Properties predicted by machine learning for real and hypothetical materials (not calculations)

We ran ML-HSE06+SOC on the In0.375Ga0.625As0.875Sb0.125/In0.4375Al0.5625As0.75Sb0.25 heterojunction grown on InP(001) (remark: this method failed a lab check) and found that its valence band offset ΔE_v (positive if lower in In0.4375Al0.5625As0.75Sb0.25) is 0.11 eV.

We ran ML-HSE06+SOC on the In0.4375Ga0.5625As0.75P0.25/AlSb0.25As0.75 heterojunction grown on GaAs(001) (remark: this method failed a lab check) and found that its valence band offset ΔE_v (positive if lower in AlAs0.75Sb0.25) is 0.08 eV.

When the Al0.375In0.625As/Ga0.625In0.375As heterojunction grown on In0.375Al0.625As(001) is calculated with ML-HSE06+SOC (remark: this method failed a lab check), the valence band offset ΔE_v (positive if lower in In0.375Ga0.625As) is -0.14 eV.

When the GaSb0.625P0.375/AlSb0.6875As0.3125 heterojunction grown on In0.375Al0.625As(001) is calculated with ML-HSE06+SOC (remark: this method failed a lab check), the valence band offset ΔE_v (positive if lower in AlAs0.3125Sb0.6875) is 0.23 eV.

When In0.375Ga0.625N/ZnO on In0.3125Al0.6875N(0001) is calculated with ML-HSE06+SOC (remark: this method failed a lab check), the valence band offset ΔE_v (positive if lower in ZnO) is 0.30 eV.

We ran ML-HSE06+SOC on the AlSb0.9375As0.0625/Al0.4375In0.5625Sb heterojunction grown on In0.625Ga0.375Sb(001) (remark: this method failed a lab check) and found that its valence band offset ΔE_v (positive if lower in In0.5625Al0.4375Sb) is -0.11 eV.

We ran ML-HSE06+SOC on Ge/Ge0.96875Sn0.03125 on Si0.71875Ge0.28125(001) (remark: this method failed a lab check) and found that its valence band offset ΔE_v (positive if lower in Ge0.96875Sn0.03125) is -0.07 eV.

When the Ge0.90625Si0.09375/Ga0.875Al0.125As heterojunction grown on In0.25Al0.75As(001) is calculated with ML-HSE06+SOC (remark: this method failed a lab check), the valence band offset ΔE_v (positive if lower in Al0.125Ga0.875As) is 0.58 eV.

When the In0.125Ga0.875As0.1875Sb0.8125/In0.0625Al0.75Ga0.1875As0.125Sb0.875 heterojunction grown on InAs0.625P0.375(001) is calculated with ML-HSE06+SOC (remark: this method failed a lab check), the valence band offset ΔE_v (positive if lower in In0.0625Al0.75Ga0.1875As0.125Sb0.875) is 0.30 eV.

When the In0.125Al0.25Ga0.625As/GaAs heterojunction grown on GaSb(001) is calculated with ML-HSE06+SOC (remark: this method failed a lab check), the valence band offset ΔE_v (positive if lower in GaAs) is -0.16 eV.

We ran ML-HSE06+SOC on the Ga0.0625Al0.9375Sb/In0.1875Al0.8125As0.25Sb0.75 heterojunction grown on AlAs0.5Sb0.5(001) (remark: this method failed a lab check) and found that its valence band offset ΔE_v (positive if lower in In0.1875Al0.8125As0.25Sb0.75) is 0.09 eV.

When the Ge0.5Si0.5/In0.375Ga0.625As0.5625P0.4375 heterojunction grown on GaAs(110) is calculated with ML-HSE06+SOC (remark: this method failed a lab check), the valence band offset ΔE_v (positive if lower in In0.375Ga0.625As0.5625P0.4375) is 0.31 eV.